Machine-learning estimates, not calculations

Crystal  Space group  Case  Functional  Migration barrier [eV]
monoclinic ZrO2  -  Al_i diffusion, 1- charge state  ML-estimated hybrid DFT (HSE06)  2.19
zinc-blende GaSb  -  V_Ga-mediated Sr_Ga diffusion, 2- charge state  surrogate hybrid DFT (HSE06)  2.25
bixbyite In2O3  -  V_In-mediated Mo_In diffusion, 2- charge state  ML-predicted DFT (r2SCAN)  2.89
InP  F-43m  S migration by the vacancy mechanism, zinc-blende, on P's site, paired with a vacancy of P, charge -2  ML-DFT (r2SCAN)  2.38
SiC  P63mc  Mo migration by the interstitial mechanism, 4H, charge +3  surrogate hybrid DFT (HSE06)  3.09
HfSiO4  I41/amd  B migration by the interstitial mechanism, zircon-type, charge +1  ML-estimated DFT (r2SCAN)  1.33
zinc-blende ZnTe  -  Mo_i diffusion, neutral charge state  estimated DFT (r2SCAN)  0.99
wurtzite BeO  -  Ge_i diffusion, 2+ charge state  estimated DFT (r2SCAN)  1.4
garnet Y3Al5O12  -  V_O-mediated Te_O diffusion, neutral charge state  ML-estimated hybrid DFT (HSE06)  3.96
rhombohedral LaAlO3  -  Fe_i diffusion, 2+ charge state  estimated DFT (r2SCAN)  1.85
GeO2  P3121  Se migration by the interstitial mechanism, α-quartz, charge +2  ML-DFT (r2SCAN)  1.02
rock-salt TaC  -  V_C-mediated P_C diffusion  ML-estimated DFT (r2SCAN)  3.64